# Properties predicted by machine learning for possibly hypothetical materials (not first-principles results)

Formula & Theory & Remark & W$_{ad}$ (capped at 2γ_metal) [J m⁻²] \\
\hline
Rh(001) bonded to YAlO$_{3}$(100) & ML-r²SCAN+rVV10 & this method failed a lab check & 1.8 \\
CuAu(101) on TiSi-ended Ti5Si3(10−11) (Mn5Si3 structure) & ML-r²SCAN+rVV10 & this method failed a lab check & 2.8 \\
Ag(001) bonded to C-terminated MoC(0001) & ML-r²SCAN+rVV10 & this method failed a lab check & 2.6 \\
Ir(001) on SrF2(110) (fluorite structure) & ML-r²SCAN+rVV10 & this method failed a lab check & 0.6 \\
Rh(111) bonded to Ta-terminated Ta$_{2}$N(10$\bar{1}$1) & ML-r²SCAN+rVV10 & this method failed a lab check & 5 \\
Os(0001) bonded to Al-terminated Ti$_{2}$AlN(0001) & ML-r²SCAN+rVV10 & this method failed a lab check & 4.6 \\
Co(0001) bonded to CaWO$_{4}$(001) & ML-r²SCAN+rVV10 & this method failed a lab check & 0.8 \\
Ni(111) bonded to Ta$_{2}$Si(101) & ML-r²SCAN+rVV10 & this method failed a lab check & 4.7 \\
AgMg(110) bonded to LiF(110) & ML-r²SCAN+rVV10 & this method failed a lab check & 0.6 \\
Sn(100) bonded to B-terminated TiB$_{2}$(0001) & ML-r²SCAN+rVV10 & this method failed a lab check & 1.2 \\
Ba(110) on Li2SiO3(100) (lithium metasilicate structure) & ML-r²SCAN+rVV10 & this method failed a lab check & 0.42 \\
Pd(001) on ZnF2(100) (rutile structure) & ML-r²SCAN+rVV10 & this method failed a lab check & 0.7 \\
Cu$_{3}$Au(111) bonded to LiCl(001) & ML-r²SCAN+rVV10 & this method failed a lab check & 0.38 \\
Tl(0001) on Ta-ended Ta2N(10−11) (ε-Fe2N structure) & ML-r²SCAN+rVV10 & this method failed a lab check & 0.9 \\
Ru(0001) on SrF2(111) (fluorite structure) & ML-r²SCAN+rVV10 & this method failed a lab check & 0.6 \\
Mo(110) on OsB2(110) (ruthenium diboride structure) & ML-r²SCAN+rVV10 & this method failed a lab check & 5 \\
Ir(001) on InTaO4(−111) (wolframite structure) & ML-r²SCAN+rVV10 & this method failed a lab check & 1.7 \\
Al3Sc(111) on KBr(110) (rock salt structure) & ML-r²SCAN+rVV10 & this method failed a lab check & 0.37 \\
W(110) bonded to N-terminated tungsten carbide-structured TaN(0001) & ML-r²SCAN+rVV10 & this method failed a lab check & 6 \\
Ba(110) bonded to YOF(0001) & ML-r²SCAN+rVV10 & this method failed a lab check & 0.42 \\
Os(0001) bonded to TeO$_{2}$(101) & ML-r²SCAN+rVV10 & this method failed a lab check & 1.3 \\
Sn(100) bonded to ReO$_{3}$(110) & ML-r²SCAN+rVV10 & this method failed a lab check & 0.6 \\
K(110) on C(0001) (graphite structure) & ML-r²SCAN+rVV10 & this method failed a lab check & 0.25 \\
Tl(0001) bonded to CaTiO$_{3}$(100) & ML-r²SCAN+rVV10 & this method failed a lab check & 0.5 \\